Values estimated by a neural network for possibly hypothetical materials (not simulated directly).

| Crystal | Theory | Remark | n-type Schottky barrier height [eV] |
|---|---|---|---|
| film of ZrNi2Ga on diamond(111) | ML-r²SCAN with HSE06 band edges | this method failed a lab check | 4.1 |